Properties predicted by machine learning:

At the ML-r²SCAN+U level, hexagonal LuNiO2 (No. 193) (remark: without LO-TO splitting) shows a highest phonon wavenumber at q = 0 (without LO–TO splitting) of 692 cm^-1.
At the ML-r²SCAN level, monoclinic Rb2Zn2US5 (No. 12) shows an effective mass of a hole (m*h) of 5 m_0.
According to ML-PBEsol, ZrNbSi2 (P21/c) has an estimated band gap of 0.0 eV.
According to ML-HSE06, amorphous Si75Y16Sr9 oxide (remark: a learned potential made the glass) has an estimated Eg including tail states of 5.8 eV.
According to ML-r²SCAN+U, triclinic Cu6Ni4AsP2O18 (No. 2) has a me* of 14 m_0.
At the ML-r²SCAN level, orthorhombic Gd3Zr4ScTe4Se8 (No. 44) shows an E_form of -1.7 eV/atom.
At the ML-r²SCAN with HSE06 band edges level, F on O's site in CaZrV2O8 (I-4m2) (remark: further charges may be stable) shows an ε(1+/0) − Ev of 3.2 eV.
At the ML-r²SCAN level, ZrSi/β-Ga2O3(001) shows an energy per unit interface area of -1.5 J m-2.